# Approximate values from a learned model (not calculations)

Calculations on V$_4$ZnGa$_7$ [P$\bar{3}$m1, trigonal] with ML-r2SCAN yield a predicted band gap of 0.00 eV.

Calculations on Li vacancy in Li6BiSb [R-3m] with ML-DD-RSH-CAM (remark: further charges may be stable) yield a transition level above valence band (+1/0) of 0.01 eV.